# Values estimated by a neural network for possibly hypothetical materials (not first-principles results)

ML-r2SCAN+rVV10 run on KCdCrBr6 (P-31c, trigonal) finished: predicted band gap with spin-orbit coupling = 2.20 eV
ML-HSE06 run on Mg3Zn5Ir4O16 (P2, monoclinic) finished: predicted band gap with spin-orbit coupling = 1.09 eV
ML-r2SCAN+rVV10 run on BeHCl (C2/m, monoclinic) finished: predicted band gap with spin-orbit coupling = 6.05 eV
ML-HSE06 run on Sr8Bi3SbAs2 (Pm, monoclinic) finished: predicted band gap with spin-orbit coupling = 0.78 eV
ML-r2SCAN run on K2BaThF8 (I-4m2, tetragonal) finished: predicted band gap with spin-orbit coupling = 7.49 eV
ML-r2SCAN+rVV10 run on Cs10Sb2Te2Se3 (P-1, triclinic) finished: predicted band gap with spin-orbit coupling = 1.09 eV
ML-r2SCAN run on Zn8Sb2Te (C2/m, monoclinic) finished: predicted band gap with spin-orbit coupling = 0.01 eV
ML-r2SCAN+rVV10 run on BaYAuTe3 (Pnma) finished: predicted band gap with spin-orbit coupling = 0.77 eV
ML-r2SCAN+rVV10 run on Bi6GeTe10 (R-3m, rhombohedral) finished: predicted band gap with spin-orbit coupling = 0.06 eV
ML-r2SCAN+U run on AcGe2NbO8 (I-4) finished: predicted band gap with spin-orbit coupling = 3.69 eV
ML-r2SCAN+U run on Ca2SnGe2O8 (C2/c, monoclinic) finished: predicted band gap with spin-orbit coupling = 3.63 eV
ML-HSE06+D3 run on Cs4Mg3As2S2 (C2/m) finished: predicted band gap with spin-orbit coupling = 2.05 eV